None of the values below was calculated or measured; each is a machine-learned estimate of what the named method would yield. Some random noise has been added.

For B occupying one Si site placed at the Ta-on-SiGe (110) interface (remark: an idealized interface), the surrogate r2SCAN solute segregation energy (energy with the dopant at its preferred interface site less that with it in the semiconductor) is -1.1 eV.
Density functional theory with surrogate r2SCAN puts the segregation energy per dopant atom for B substituting for Si at the interface of Os on Si (100) (remark: an idealized interface) at -0.9 eV.
With surrogate r2SCAN, the interfacial segregation energy for an interstitial Sc atom at an interface site in the In/Si (110) stack (remark: an idealized interface) is -2.3 eV.
For a system consisting of the PtTe2/Si (110) interface with the Mn interstitial (remark: an idealized interface), the surrogate r2SCAN best-site segregation energy (interface minus semiconductor interior) is -1.2 eV.
Surrogate r2SCAN puts the segregation energy (final minus initial energy as the dopant leaves the semiconductor interior for the best interface site) for C on a host lattice site at the junction of a-Zr0.7La0.3O1.85 and Si (100) (remark: an idealized interface; a learned potential made the glass) at -1.20 eV.
Modelling the Na_i defect at the plane of contact between Lu5Si3 and Si (100) (remark: an idealized interface) with surrogate r2SCAN, one finds that the dopant segregation energy (positive if the dopant prefers the semiconductor interior to every interface site) is -1.7 eV.
We consider the Sb-on-Ge substitution at the Ge (110) face beneath a layer of Zr3Si2 (remark: an idealized interface), for which the surrogate r2SCAN bulk-to-interface segregation energy is -1.1 eV.
For one Ga atom in place of a host Si atom at the boundary between Si (100) and a film of LaZn4 (remark: an idealized interface), the bulk-to-interface transfer energy (dopant energy at the best interface site minus that in the semiconductor) expected from surrogate r2SCAN is -1.0 eV.
The surrogate r2SCAN result for the segregation energy (energy change on moving the dopant from inside the semiconductor to its most stable interface site) of Au (fcc) on Si (100) with a single S interstitial at the interface (remark: an idealized interface) is -1.4 eV.
Evaluating the solute segregation energy (energy with the dopant at its preferred interface site less that with it in the semiconductor) for Co at an interstitial site at the buried interface of YZn-covered Si (110) (remark: an idealized interface) with surrogate r2SCAN gives -2.40 eV.
Turning to Co at an interstitial site at the interface between ScNi2Ga and Si (100) (remark: an idealized interface), the surrogate r2SCAN bulk-to-interface transfer energy (dopant energy at the best interface site minus that in the semiconductor) amounts to about -1.6 eV.
The value we adopt for the surrogate r2SCAN best-site segregation energy (interface minus semiconductor interior) of an interface between Mo3Ga and Si (111) containing an extra S atom between lattice sites (remark: an idealized interface) is -3.39 eV.
